# Output of a DFT surrogate for known or invented materials (not first-principles results)

Compound	Space group	Case	Method	Remark	Result
K4Sn9GeSbPdS24	P1	-	ML-HSE06	-	predicted VBM–CBM gap 1.40 eV
Ca4N2S	Cmcm	-	ML-r2SCAN	-	εs 19.9
(113) FeCo2F8 surface	Fmm2	from the bulk band edges	ML-r2SCAN+U	-	VBM depth below vacuum 8.62 eV
(110) ordered Sr0.5Ca0.5BeO2 surface	I-42m	-	ML-r2SCAN	-	VBM depth below vacuum 4.46 eV
AlInBa4MgO8	P21/c	-	ML-r2SCAN	-	ΔEf -2.80 eV per atom
GaNaGe	P4/nmm	neutral vacancy on the Ga sublattice, μ_Ga at the Ga-rich limit	ML-r2SCAN+rVV10	-	formation energy 1.14 eV
BiSbO4 (bismuth antimonate)	C2/c	In-on-Sb substitution	ML-DD-RSH-CAM	further charges may be stable	(1+/0) thermodynamic transition level above the valence band edge 1.21 eV
crystalline ZnTa on amorphous HfO2 with 4.5 O/nm² between them	-	-	ML-r2SCAN	a learned potential made the glass; this method failed a lab check	effective work function of the metal on the dielectric 4.07 eV
Ru2Os3IrB9	P-62m	(10-10) surface	ML-r2SCAN	-	electron work function 5.05 eV
amorphous 37B2O3·39.7CaO·23.3SiO2	-	-	ML-r2SCAN with HSE06's shift	a learned potential made the glass; this method failed a lab check	predicted Tauc bandgap Eg 6.90 eV
Cs2CoSiO4	Cmc21	Si migration by the interstitial mechanism, charge: 1, path: the easiest	ML-HSE06 on a learned potential's paths	-	E_mig 1.14 eV
ScNb3Se6	P63/mcm	neutral Sc vacancy, Sc-rich	ML-r2SCAN	-	formation energy 4.40 eV